ML estimates for possibly hypothetical materials:

amorphous Sb43Y28K16B13 oxide by ML-r2SCAN+rVV10 (remark: a learned potential made the glass) -> Young's modulus 65 GPa
orthorhombic Ru2Ge3, As(Ge), in the growth regime where the defect forms most readily by ML-r2SCAN with HSE06 band edges (remark: further charges may be stable) -> formation energy with Fermi level in mid gap 0.47 eV
Ama2 Sr2SnS4(010) on Fm-3m Cu(110), fit 2 by ML-r2SCAN+rVV10 (remark: this method failed a lab check) -> work of separation 1.28 J/m²
spinel Er2MgSe4, Li(Mg) by ML-r2SCAN+rVV10 with HSE06 band edges (remark: further charges may be stable; 4f levels left out) -> transition level above valence band (0/-1) 0.18 eV
NaBiTePd6Se2 (No. 99) by ML-r2SCAN+rVV10 -> plasma frequency 3.51 eV
Ca3GaCu4Ag3(100) surface (No. 12) by ML-DFT (r2SCAN) -> work function 2.97 eV
In2Po3 (Cc), (201) surface by ML-r2SCAN+rVV10 -> ionization energy 4.94 eV
Cr(110)/monolayer Bi2Te3 contact by ML-r2SCAN+rVV10 with HSE06 band edges (remark: this method failed a lab check) -> electron barrier -0.68 eV
V4Mn5Zn (No. 123) by ML-DFT (r2SCAN) -> plasma frequency 3.65 eV
Cu2HgYSe4 (I-42m) by ML-hybrid DFT (HSE06) -> predicted band gap 0.00 eV
GeH4P2O6(111) surface (No. 15) by ML-r2SCAN+U+rVV10 -> ionization energy 7.02 eV
Al7In7Ga10S36 (P6422) by ML-r2SCAN+rVV10 -> mean linear thermal expansion at 300 K 6.9 ppm/K